Surrogate-model predictions

When W on interstitial sites [+3] in zinc-blende ZnSe is calculated with ML-r2SCAN, the migration barrier is 1.34 eV. We ran ML-predicted r2SCAN on Na_C + V_C complex in rock-salt TiC and found that its activation energy for migration is 4.74 eV. When substitutional Si on the O sublattice diffusing with a O vacancy with charge 0 in litharge-type SnO is calculated with surrogate HSE06, the kinetic barrier to long-range diffusion is 1.82 eV. When W substituting Si and migrating via a Si vacancy in NiSi2 (fluorite-type) is calculated with ML-predicted r2SCAN, the migration energy is 1.87 eV. We ran ML-predicted HSE06 on vacancy-assisted N on Si sites (with V_Si) carrying total charge +3 in SiC (3C) and found that its hopping barrier for long-range diffusion is 6.44 eV. We ran ML-r2SCAN on the interstitial S atom [+2] in garnet Y3Al5O12 and found that its long-range migration barrier is 0.94 eV. When Mo on the Ge site paired with a Ge vacancy in the 0 charge state in germanium is calculated with estimated r2SCAN, the migration enthalpy is 1.67 eV. When Se interstitial in charge state -2 in HfO2 (polar orthorhombic) is calculated with estimated HSE06, the activation energy for migration is 1.14 eV. We ran ML-r2SCAN on the interstitial Ta atom in charge state +5 in LaAlO3 (R-3c) (rhombohedral) and found that its hopping barrier for long-range diffusion is 3.6 eV. When vacancy-mediated Ca diffusion in GaSb (F-43m) (zinc-blende, on Ga's site, paired with a vacancy of Ga, charge -2) is calculated with ML-HSE06, the long-range migration barrier is 1.96 eV. When Re_int [+2] in zircon, ZrSiO4 is calculated with ML-r2SCAN, the migration barrier is 1.22 eV. We ran estimated r2SCAN on fluorine migration by the interstitial mechanism in Rh (Fm-3m) (fcc) and found that its hopping barrier for long-range diffusion is 0.77 eV. We ran ML-estimated HSE06 on the +2 state of S in interstitial configuration in Cu2O (cuprite) and found that its migration energy is 0.79 eV. When migration of interstitial Ga in Si2N2O (Cmc21) (orthorhombic, charge -1) is calculated with surrogate HSE06, the kinetic barrier to long-range diffusion is 0.75 eV. When W(i)(+1) in SnO2 (rutile) is calculated with ML-predicted r2SCAN, the migration enthalpy is 1.16 eV. When Mo(Zn) diffusing via V(Zn) [-2] in ZnTe (F-43m) (zinc-blende) is calculated with surrogate r2SCAN, the migration barrier is 1.41 eV. When diffusing As interstitials [+3] in WS2 (bulk 2H) is calculated with ML-predicted HSE06, the long-range migration barrier is 1.45 eV. We ran ML-predicted HSE06 on Be migration by the interstitial mechanism in CdTe (F-43m) (zinc-blende, charge +2) and found that its kinetic barrier to long-range diffusion is 0.71 eV. When Ti-site Cd with an adjacent Ti vacancy in Ti (hcp) is calculated with estimated r2SCAN, the migration energy is 0.81 eV. When K on the B site paired with a B vacancy, q = -5 in cubic BN is calculated with estimated r2SCAN, the migration enthalpy is 3.52 eV. When Fe_Ti with a neighbouring V_Ti in C54 TiSi2 is calculated with ML-r2SCAN, the migration enthalpy is 4.17 eV. When interstitial W diffusion in YF3 (Pnma) (orthorhombic, charge +6) is calculated with ML-estimated r2SCAN, the migration barrier is 2.47 eV. We ran estimated r2SCAN on the interstitial As atom in the +1 charge state in La2O3 (hexagonal) and found that its energy barrier for diffusion (excluding formation) is 1.07 eV. When interstitial Ta atoms in charge state +5 in TiO2 (I41/amd) (anatase) is calculated with ML-r2SCAN, the migration barrier is 2.32 eV. When Ta migration by the interstitial mechanism in Sc2O3 (Ia-3) (bixbyite, charge +2) is calculated with ML-predicted r2SCAN, the energy barrier for diffusion (excluding formation) is 2.27 eV. We ran ML-estimated r2SCAN on I substituting O and migrating via a O vacancy carrying total charge +3 in HfSiO4 (I41/amd) (zircon-type) and found that its migration energy is 3.36 eV. When Zn migration by the interstitial mechanism in Al2O3 (R-3c) (corundum, charge 0) is calculated with ML-r2SCAN, the rate-limiting migration barrier is 1.45 eV. When vacancy-mediated S_Ni (V_Ni partner) in NiSi (orthorhombic) is calculated with ML-estimated r2SCAN, the migration energy is 2.25 eV. When the 0 state of Ag atom at an interstitial site in zinc-blende BAs is calculated with estimated r2SCAN, the diffusion barrier is 1.07 eV. We ran ML-r2SCAN on the +4 state of Nb on interstitial sites in InP (F-43m) (zinc-blende) and found that its activation energy for migration is 2.18 eV. When N migration by the interstitial mechanism in ZnO (P63mc) (wurtzite, charge 0) is calculated with surrogate r2SCAN, the hopping barrier for long-range diffusion is 1.78 eV. We ran estimated HSE06 on the +1 state of diffusing Li interstitials in zinc-blende ZnS and found that its migration barrier is 0.62 eV.